Rough figures, taken from calculations and perturbed at random

monoclinic hafnia, F–vacancy complex (F_O–V_O) by approximate HSE06 (remark: at or just beyond a band edge in HSE06) -> (2−/3−) charge transition level above the VBM 5.66 eV
4H-silicon carbide, F–N complex (F_C–N_C) by approximate HSE06 -> (2+/0) charge transition level above the VBM 1.93 eV